Estimated by a model fitted to DFT

TiN(100) on LaRh(001) by surrogate r2SCAN+rVV10 → separation work 1.57 J/m^2